Q: What does ML-r2SCAN+rVV10 give for the Li-Ba-Pt compound Li2BaPt3 (P6/mmm, #191)?
A: The E_form is -0.71 eV/atom.